# Estimates from a network trained on simulations for possibly hypothetical materials

When monoclinic KP3S7 (No. 9) is calculated with ML-r2SCAN meta-GGA, the r2SCAN high-frequency relative permittivity is 4.4. We ran ML-r2SCAN meta-GGA on C10H20N4O3 (P-1) and found that its ε∞ is 2.5. When monoclinic Tl2LaNpSe4 (No. 10) is calculated with ML-r2SCAN and r2SCAN+rVV10, the ε∞ is 7.7. We ran ML-HSE06 hybrid DFT on Ba3VTa2O9 (C2/m) and found that its ε∞ is 4.9. When monoclinic KAl2SiAuO7 (No. 7) is calculated with ML-r2SCAN meta-GGA, the ε∞ is 2.7. When tetragonal KCN (No. 123) is calculated with ML-r2SCAN meta-GGA, the ε∞ is 2.1. When rhombohedral ZnAlTi(PO4)3 (No. 161) is calculated with ML-r2SCAN+U and HSE06, the ε∞ is 3.0. We ran ML-HSE06 hybrid DFT on Ni5Ag6Te3Ru4Se2O30 (P-1) and found that its ε∞ is 5.0.